compound	symmetry	theory	remark	result
Cs6Rb3Li3Sc3Tl2I23	P21	ML-r²SCAN+rVV10	-	hole mass 2.87 m_e
ML α-In₂Se₃ (tetrahedral In down) on a NbN (100) electrode	-	ML-r²SCAN+rVV10 with HSE06 band edges	this method failed a lab check	electron barrier 0.00 eV
yttrium scandium gallium oxide (Y₃ScGa₄O₁₂)	R3c	ML-DFT (r2SCAN)	-	hole mass 3.01 m_e
ML MoSSe (S side down) on a Td-MoTe₂ electrode	-	ML-r²SCAN+rVV10	-	unrelaxed work of separation 0.28 J/m²